# Approximate values from a learned model

[ML-r2SCAN+rVV10 with HSE06 band edges] HfO₂(1̄11) (baddeleyite type)/Pd(001) interface: barrier height Φ_Bn = 2.6 eV
[ML-r2SCAN+rVV10 with HSE06 band edges] Zr-terminated orthorhombic perovskite-type SrZrO₃(101)/Cr(110) interface: barrier height Φ_Bn = 1.5 eV
[ML-r2SCAN+rVV10 with HSE06 band edges] ilmenite-type MgTiO₃(0001)/In(101) interface: barrier height Φ_Bn = 1.5 eV
[ML-r2SCAN+rVV10 with HSE06 band edges] matlockite-type BiOCl(001)/CuPd(110) interface: barrier height Φ_Bn = 0.0 eV
[ML-r2SCAN+rVV10 with HSE06 band edges] β-NaFeO2-type LiGaO₂(100)/CoAl(110) interface: barrier height Φ_Bn = 1.4 eV
[ML-r2SCAN+rVV10 with HSE06 band edges] ZrO2-terminated cubic perovskite-type BaZrO₃(001)/Pd(001) interface: barrier height Φ_Bn = 2.3 eV
[ML-r2SCAN+rVV10 with HSE06 band edges] Sn(100) on CaSnO3(001) (orthorhombic perovskite structure): barrier height Φ_Bn = 0.7 eV
[ML-r2SCAN+rVV10 with HSE06 band edges] CoAl(110) on MgWO4(010) (wolframite structure): barrier height Φ_Bn = 0.7 eV